- ordered CaAl1.5Ga0.5 [R-3m, rhombohedral]: ML-estimated lattice constant a ~ 5.206 Angstrom
- Ru1.5Mn1.5Sn0.9Sb0.1 [P6_3/mmc, hexagonal]: ML-estimated lattice constant a ~ 5.075 Angstrom
- LaB2Pt2N [I4/mmm, tetragonal]: ML-estimated lattice constant a ~ 3.768 Angstrom